In place of calculations or measurements, all entries below give a machine-learned model's estimate of what the named method would yield. Some random noise has been added.

For an interface between amorphous Tm0.9Zn0.1O1.45 and Ge(001) containing an interstitial Co atom (remark: an idealized interface; a learned potential made the glass), ML-predicted r2SCAN gives the dopant segregation energy as about -3.31 eV.
When the Sr (fcc)/SiGe(001) heterointerface hosting an interstitial Pt atom (remark: an idealized interface) is treated with ML-predicted r2SCAN, the segregation energy (minimum dopant energy over interface sites minus its energy within the semiconductor) is -3.0 eV.
The ML-predicted r2SCAN number for the interfacial segregation energy of the Zr interstitial at the interface between Bi and SiGe(001) (remark: an idealized interface) is -1.15 eV.
The ML-predicted r2SCAN functional places the segregation energy (final minus initial energy as the dopant leaves the semiconductor interior for the best interface site) for one Zr atom in an interstitial position at the interface between ScPt (relaxed from COD 1523662) and SiGe(001) (remark: an idealized interface) at -1.4 eV.
According to ML-predicted r2SCAN, the energy of segregation (dopant at the optimal interface site minus dopant in the semiconductor) for Pd at an interstitial site at the boundary between Si(001) and a film of WC (WC type) (remark: an idealized interface) equals -1.2 eV.
Evaluating the interfacial segregation energy for an interface between Er5Si3 and Si(001) containing an extra Na atom between lattice sites (remark: an idealized interface) with ML-predicted r2SCAN gives about -2.0 eV.
With exchange and correlation described by ML-predicted r2SCAN, the dopant segregation energy (best interface site relative to the semiconductor interior, negative if the interface is preferred) for one Be atom in place of a host Ge atom at an interface site in the ErAs/Ge(110) stack (remark: an idealized interface) is -1.4 eV.
Modelling S at a site normally held by Ge at the interface that Ge(001) forms with Hf2Cu (remark: an idealized interface) with ML-predicted r2SCAN, one finds that the interfacial dopant segregation energy is about -2.7 eV.
Within ML-predicted r2SCAN, the energy of segregation (dopant at the optimal interface site minus dopant in the semiconductor) for one Al atom in place of a host Si atom at the interface between YRh and Si(111) (remark: an idealized interface) comes to -1.2 eV.
Modelling a single N interstitial at an interface site in the Cr3Ge/Ge(111) stack (remark: an idealized interface) with ML-predicted r2SCAN, one finds that the interface segregation energy (lowest-energy interface site minus semiconductor bulk site) is -1.8 eV.
Method: ML-predicted r2SCAN; property: minimum segregation energy (interface minus semiconductor interior, at the most favourable site); structure: the Nb interstitial at the interface between Sr and Si(111) (remark: an idealized interface); value: -0.5 eV.
When a substitutional As atom at the interface that Si3Ge(001) forms with amorphous Y2Zr2O7 (remark: an idealized interface; a learned potential made the glass) is treated with ML-predicted r2SCAN, the dopant segregation energy (best interface site relative to the semiconductor interior, negative if the interface is preferred) is about -0.7 eV.
Checked the ML-predicted r2SCAN segregation energy (dopant energy at the best interface site minus that inside the semiconductor) for the TaC (rock salt)/Si(110) interface with one Zn atom in place of a host Si atom (remark: an idealized interface) and got about -1.5 eV.
Within ML-predicted r2SCAN, the best-site segregation energy for an extra Zn atom between lattice sites at the boundary between SiGe(001) and a film of Pt2Si (remark: an idealized interface) comes to about -1.8 eV.
Turning to IrGa on Si(111) with the Mn_i defect at the interface (remark: an idealized interface), the ML-predicted r2SCAN segregation energy (dopant energy at the best interface site minus that inside the semiconductor) amounts to about -2.3 eV.
